A machine-learned model estimated all of the following values to approximate the stated functional; they are not calculations or measurements. Some random noise has been added.

Within ML-HSE06, the pair dissociation energy (energy needed to split the neutral pair into isolated neutral defects) for a vacancy on the Si sublattice and the W-on-Si substitution side by side in SiGe (F-43m) comes to about 2.0 eV.
For the binding energy (cost of moving the two defects far apart, all species neutral) of Ti substituting for Si directly beside Al at a site normally held by Si in HfSiO4 (I41/amd), ML-HSE06 yields 1.0 eV.
Here the pair stabilization energy (energy saved by combining two neutral defects into a neutral complex) for interstitial Fe paired with substitutional Li on the Ge site at nearest-neighbour distance in germanium is given by ML-HSE06 as about 1.7 eV.
Within ML-HSE06, the defect-pair binding energy for an added Zn atom on top of the layer next to the Ni adatom in monolayer MoSe2 (remark: all defects neutral) comes to 1.9 eV.
What does ML-HSE06 give for the interstitial trapping energy (energy before capture minus energy after, neutral charge states throughout) of a vacant site bordered by four Te in substitutional positions in Si (Fd-3m) with interstitial Zr attached? 0.8 eV.
For Ti-ended TiB2(0001) (aluminium diboride structure) coated with Sr(001), with N impurities at 5.4e14 cm⁻² at the boundary (remark: this method has passed no lab check, and failed one on pairs that react), the relaxed adhesion energy (work per area to split the interface, minimized over which surface keeps the impurity) expected from ML-r2SCAN+rVV10 is 2.03 J/m².
